Ta4Co5As5 [No. 82] was studied in ML-r2SCAN shifted to the HSE06 gap, where its index of refraction along c at a wavelength of 589 nm equals 4.89.

Within ML-r2SCAN+U shifted to the HSE06 gap, BiNiSbO6 [No. 102] is found to have an index of refraction along c at a wavelength of 589 nm of 2.51.

Within ML-r2SCAN shifted to the HSE06 gap, Ga2SeO6 [No. 150] is found to have an index of refraction along c at a wavelength of 589 nm of 1.99.

Within ML-r2SCAN+rVV10 shifted to the HSE06 gap, Se6H12CdP4O9S2 [No. 2] is found to have an index of refraction along c at a wavelength of 589 nm of 1.94.

Within ML-r2SCAN+U shifted to the HSE06 gap, KCdMoF7 [No. 63] is found to have an index of refraction along c at a wavelength of 589 nm of 1.54.

Within ML-r2SCAN shifted to the HSE06 gap, Li3Ba2NbN4 [Pnnm] is found to have an index of refraction along c at a wavelength of 589 nm of 2.51.

CoTiWO6 [No. 2] was studied in ML-r2SCAN+U shifted to the HSE06 gap, where its index of refraction along c at a wavelength of 589 nm equals 2.42.

AcHClBr [No. 160] was studied in ML-r2SCAN+rVV10 shifted to the HSE06 gap, where its index of refraction along c at a wavelength of 589 nm equals 1.91.

Within ML-r2SCAN shifted to the HSE06 gap, Na2YMoO4(PO4) [No. 73] is found to have an index of refraction along c at a wavelength of 589 nm of 1.75.

LiDyP4O12 [C2/c] was studied in ML-r2SCAN shifted to the HSE06 gap, where its index of refraction along c at a wavelength of 589 nm equals 1.62.

Within ML-r2SCAN+rVV10 shifted to the HSE06 gap, Cs2PdS2 [Ibam] is found to have an index of refraction along c at a wavelength of 589 nm of 2.28.

OsBi4Br2 [I4/m] was studied in ML-r2SCAN+rVV10 shifted to the HSE06 gap, where its index of refraction along c at a wavelength of 589 nm equals 4.12.